Estimated by a model fitted to DFT

crystal	symmetry	case	theory	remark	result
antiferrodistortive O3SrTi	-	Y substituting for Ti paired with Al substituting for Ti	ML-estimated HSE	-	binding energy of the complex (Al(Ti)^1- + Y(Ti)^1- → (Al(Ti)-Y(Ti))^2-, energy cost of separating the pair) -0.11 eV
TeZn	-	diffusion of interstitial Au, q = -1	ML-r²SCAN	-	migration barrier 0.7 eV
InGaZnO4	P2/m	interstitial Fe next to interstitial Li, an ordered alloy	surrogate HSE	-	binding energy of the complex (neutral pair from neutral constituents, energy cost of separating the pair) 0.19 eV
2H-MoS2	P63/mmc	Sc substituting for Mo paired with O substituting for S	ML-predicted HSE	-	binding energy of the complex (neutral pair from neutral constituents, energy cost of separating the pair) 0.62 eV
beta-Ga2O3	-	Nb substituting for Ga paired with Cl substituting for O	ML-HSE	-	binding energy of the complex (Cl(O)^1+ + Nb(Ga)^2+ → (Cl(O)-Nb(Ga))^3+, energy cost of separating the pair) -1 eV
α-quartz O2Si	P3221	diffusion of interstitial Br, q = -1	ML-predicted r²SCAN	-	migration barrier 0.24 eV
alpha-Al2O3	-	Ta substituting for Al paired with N substituting for O	ML-estimated HSE	shallow levels aren't counted	trap level Et − Ev (0/1−) 6.66 eV
HfO2	Pca21	Mg on Hf's site next to Sn on Hf's site	ML-HSE	shallow levels aren't counted	trap depth Ec − Et (2−/4−) 1.19 eV
β-Si3N4	P63/m	Sc on Si's site next to interstitial N	surrogate HSE	-	binding energy of the complex (neutral pair from neutral constituents, energy cost of separating the pair) 2.35 eV
2H-S2W	-	F substituting for S paired with B substituting for W	ML-estimated HSE	-	binding energy of the complex (neutral pair from neutral constituents, energy cost of separating the pair) 1.85 eV
rhombohedral AlLaO3	-	Sn substituting for Al paired with Mg substituting for La	ML-HSE	-	binding energy of the complex (Mg(La)^1+ + Sn(Al)^1+ → (Mg(La)-Sn(Al))^2+, energy cost of separating the pair) 0.16 eV
AlN	-	W substituting for Al paired with Se substituting for N	ML-HSE	shallow levels aren't counted	trap depth Ec − Et (4+/3+) 4.51 eV
Cu2O	Pn-3m	As migration by the interstitial mechanism, cuprite, charge -1	surrogate r²SCAN	-	migration barrier 0.69 eV
AlAs	F-43m	Cu migration by the vacancy mechanism, zinc-blende, on Al's site, paired with a vacancy of Al, charge -5	ML-HSE	-	migration barrier 1.8 eV
GaSb	-	Si substituting for Sb paired with Se substituting for Sb	ML-estimated HSE	-	binding energy of the complex (neutral pair from neutral constituents, energy cost of separating the pair) 0.96 eV
CdTe	-	vanadium interstitial paired with C substituting for Te	estimated HSE	-	binding energy of the complex (neutral pair from neutral constituents, energy cost of separating the pair) 2.76 eV